# Neural-network predictions for known or invented materials

We ran ML-DFT (r2SCAN) on ScCa3Ag [Pnma] and found that its plasma energy is 1.83 eV.
We ran ML-DFT (r2SCAN) on In2Sn3TePd3Au3 [I4/mmm] and found that its plasma energy is 5.43 eV.
When La5YGe4 [I4/mcm] is calculated with ML-DFT (r2SCAN), the plasma energy is 1.78 eV.
We ran ML-r²SCAN+U on Ni2IO6 [Pnnm] and found that its plasma energy is 1.07 eV.
We ran ML-DFT (r2SCAN) on Bi5Al2S2 [Cmce] and found that its plasma energy is 2.72 eV.
We ran ML-DFT (r2SCAN) on ScCoZn2 [Cmcm] and found that its plasma energy is 3.32 eV.
When La2YCo9 [R-3m] is calculated with ML-DFT (r2SCAN), the plasma energy is 2.68 eV.
We ran ML-DFT (r2SCAN) on Ba6RhPtZn2 [P21/c] and found that its plasma energy is 1.67 eV.
When Co7NiPt2 [P4/mmm] is calculated with ML-DFT (r2SCAN), the plasma energy is 6.12 eV.
We ran ML-DFT (r2SCAN) on YIrPtGe2 [P4/nmm] and found that its plasma energy is 4.18 eV.
We ran ML-DFT (r2SCAN) on Mg4TiRh5 [P4/mmm] and found that its plasma energy is 5.12 eV.
We ran ML-DFT (r2SCAN) on LaRh2Sr [C2/m] and found that its plasma energy is 2.55 eV.
We ran ML-DFT (r2SCAN) on La3Al2Ge3 [Cmcm] and found that its plasma energy is 2.25 eV.
When Sr2MgAl4As3 [P-4m2] is calculated with ML-DFT (r2SCAN), the plasma energy is 4.09 eV.
We ran ML-DFT (r2SCAN) on Ga3CuAg2I15 [P2/m] and found that its plasma energy is 1.07 eV.
We ran ML-DFT (r2SCAN) on YNi4Al [F-43m] and found that its plasma energy is 3.22 eV.
When Sr3Sn2GeAs2P [P2/m] is calculated with ML-r²SCAN+rVV10, the plasma energy is 2.97 eV.
When Zn8W2Al [I4cm] is calculated with ML-DFT (r2SCAN), the plasma energy is 3.96 eV.
We ran ML-DFT (r2SCAN) on Ca4Zn2Ge [R-3m] and found that its plasma energy is 2.88 eV.
We ran ML-DFT (r2SCAN) on Au5In2Rh2 [P1] and found that its plasma energy is 4.30 eV.
We ran ML-DFT (r2SCAN) on La6Ir2Al [C2/m] and found that its plasma energy is 2.63 eV.
We ran ML-DFT (r2SCAN) on Ba2RhPtY2N2 [P-4m2] and found that its plasma energy is 3.42 eV.
We ran ML-r²SCAN+rVV10 on MgGeBi2 [P-4m2] and found that its plasma energy is 3.46 eV.
When TaRh2Ge6 [P42/mnm] is calculated with ML-DFT (r2SCAN), the plasma energy is 2.97 eV.
We ran ML-DFT (r2SCAN) on Ba4Ta13InW5 [P63/mmc] and found that its plasma energy is 2.52 eV.
We ran ML-DFT (r2SCAN) on ZrAsSb [Fmmm] and found that its plasma energy is 2.90 eV.
When Sr4AuGa [P4/mmm] is calculated with ML-r²SCAN+rVV10, the plasma energy is 3.15 eV.
When half-Heusler MgAgAs is calculated with ML-DFT (r2SCAN), the plasma energy is 1.74 eV.
We ran ML-DFT (r2SCAN) on ZrNi4Zn [F-43m] and found that its plasma energy is 3.18 eV.
When ordered VS1.5Se0.5 [Pm] is calculated with ML-r²SCAN+rVV10, the plasma energy is 1.25 eV.
We ran ML-DFT (r2SCAN) on Sc6PtGe2Se3 [C2/m] and found that its plasma energy is 2.18 eV.
We ran ML-DFT (r2SCAN) on double perovskite Sr2YIrO6 [P21/c] and found that its plasma energy is 1.37 eV.